Estimated by a model fitted to DFT

Q: What does ML-r²SCAN+rVV10 give for Fm-3m Al(100) on R-3m SrCN2(01-12) (remark: this method failed a lab check: work of separation)?
A: The work of separation per unit area is 0.52 J/m2.

Task: estimate the ML-r²SCAN+rVV10 result for Au (110)/cubic CsPbBr3 (100) (remark: this method failed a lab check: work of separation).
Answer: work of separation per unit area 0.74 J/m2

Q: What does ML-r²SCAN+rVV10 give for LiO (0001)/hexagonal MoTe2 (0001)?
A: The work of separation per unit area is 0.39 J/m2.

Task: estimate the ML-r²SCAN+rVV10 result for SrSn (010)/LiGa (111).
Answer: work of separation per unit area 0.82 J/m2